Approximate values: calculated results with some random noise added.

For the energy at the top of the highest solute-atom jump for V<sub>Hf</sub>-mediated Y<sub>Hf</sub> diffusion in polar orthorhombic HfO<sub>2</sub> (5- charge state) (remark: The r2SCAN search in the smaller supercell gave a path whose top lies 0.7 eV above this path's highest saddle in that same cell; The guest and the vacancy have formal charges of one sign, so they may repel, and be kept together only by the definition), the approximate DFT-r2SCAN value is about 2.24 eV.
The predicted energy at the top of the highest solute-atom jump for W migration by the vacancy mechanism in TiSi2 (Fddd, C54, on Ti's site, paired with a vacancy of Ti) (remark: In r2SCAN the search met a form with two or more host atoms on other elements' sites, 1.3 eV under the path's top), using approximate DFT-r2SCAN, is about 5.06 eV.
The approximate DFT-HSE06 result for the energy at the top of the highest solute-atom jump of V<sub>P</sub>-mediated As<sub>P</sub> diffusion in zinc-blende GaP (1- charge state) is about 2.2 eV.
Approximate DFT-r2SCAN | B migration by the vacancy mechanism in C (Fd-3m, diamond-cubic, on C's site, paired with a vacancy of C, charge -2, unpaired electrons: 1) | energy at the top of the highest solute-atom jump | 1.0 eV
The energy at the top of the highest solute-atom jump that approximate DFT-r2SCAN assigns to V<sub>Zn</sub>-mediated Cu<sub>Zn</sub> diffusion in zinc-blende ZnSe (2- charge state, unpaired electrons: 1) is 0.91 eV.
At the approximate DFT-r2SCAN level, the energy at the top of the highest solute-atom jump for V<sub>Ta</sub>-mediated W<sub>Ta</sub> diffusion in bcc Ta is about 1.63 eV.
The approximate DFT-r2SCAN number for the energy at the top of the highest solute-atom jump of V<sub>Zr</sub>-mediated Ta<sub>Zr</sub> diffusion in rock-salt ZrN is about 4.20 eV.
Evaluating the energy at the top of the highest solute-atom jump for V<sub>Hf</sub>-mediated Sc<sub>Hf</sub> diffusion in monoclinic HfO<sub>2</sub> (5- charge state) (remark: The guest and the vacancy have formal charges of one sign, so they may repel, and be kept together only by the definition) with approximate DFT-r2SCAN gives 2.47 eV.
The value we adopt for the approximate DFT-r2SCAN energy at the top of the highest solute-atom jump of V<sub>O</sub>-mediated S<sub>O</sub> diffusion in wurtzite ZnO (2+ charge state) is about 0.1 eV.
With approximate DFT-HSE06, the energy at the top of the highest solute-atom jump for Y migration by the vacancy mechanism in AlN (P63mc, wurtzite, on Al's site, paired with a vacancy of Al, charge -3) is 0.76 eV.
